Sr2Co(PSe3)2 (space group #12) / ML-r2SCAN / F_vib(100 K): 24 meV atom⁻¹
Cs2Si2S5 (space group #15) / ML-r2SCAN+rVV10 / vibrational energy at 0 K: 44 meV atom⁻¹
Li8SnO6 (space group #148) / ML-r2SCAN / Fröhlich electron-phonon coupling parameter for holes: 6
Ti2CuSiAu3 (space group #139) / ML-r2SCAN / longitudinal sound velocity: 4.4 km s⁻¹
Fe2Ru3RhSn2 (space group Pn-3m) / ML-r2SCAN / R at λ = 650 nm: 56 %
PuBa2 (space group #225) / ML-r2SCAN / second-order elastic constant C44: 11 GPa
Y2Au3Al (space group #8) / ML-r2SCAN / second-order elastic constant C13: 73 GPa
ordered Hf0.5Ti0.5Te2O6 (space group #28) / ML-r2SCAN + spin-orbit coupling / r2SCAN gap with SOC: 2.8 eV
C16H20N2 (space group #14) / ML-r2SCAN / r2SCAN band gap without spin-orbit coupling: 3.3 eV
YPd6Zn2 (space group #123) / ML-r2SCAN / Re εr at 633 nm wavelength: -4
Ba8Se2Si (space group #12) / ML-r2SCAN / (ρλ)_max (worst transport axis): 129 ×10⁻¹⁶ Ω m²
Cs3InSe3 (space group #14), calculated at 300 K / ML-r2SCAN+rVV10 / frequency at 90% cumulative lattice thermal conductivity: 71 1/cm